formula & symmetry & method & hole mass [m_0] \\
\hline
rhombohedral ThHTeBr & R3m & ML-r2SCAN+rVV10 & 1.17 \\
triclinic C₆H₈CdN₁₀O₂ & P1 & ML-r2SCAN+rVV10 & 8.6 \\
monoclinic Fr₃Ti₂Ag₄Sb₃Te₁₂ & P2₁/c & ML-r2SCAN+rVV10 & 1.30 \\
tetragonal Fe₂NiGeMo₂O₈ & P4₁ & ML-r2SCAN+U & 13.4 \\
KCrP2O7 & P4/ncc & ML-r2SCAN+U & 9.1 \\
rhombohedral Rb₂SiH₂F₄ & R3̄ & ML-DFT (r2SCAN) & 12.8 \\
triclinic ZnAl₂TeS₃ & P1 & ML-r2SCAN+rVV10 & 1.11 \\
Tl2TiCl6 & Fm-3m & ML-r2SCAN+rVV10 & 1.30 \\
monoclinic Sr₂PbMnBr₈ & P2/m & ML-r2SCAN+U+rVV10 & 1.62 \\
trigonal K₇NaSe₄Br₂₄ & P312 & ML-r2SCAN+rVV10 & 4.0 \\
orthorhombic Ge₂In₅P₅ & Pnma & ML-r2SCAN+rVV10 & 0.51 \\
Hf2MnPt2O8 & C2/m & ML-r2SCAN+U & 3.6 \\
orthorhombic BaMn₃FeF₁₁ & Imm2 & ML-DFT (r2SCAN) & 11.3 \\
monoclinic K₂YSbTe₄ & P2/m & ML-r2SCAN+rVV10 & 0.75 \\
CsYCu2OI4 & P2/m & ML-DFT (r2SCAN) & 2.61 \\
triclinic C₁₄H₂₄Cu₂O₂₂ & P1̄ & ML-r2SCAN+rVV10 & 16.8 \\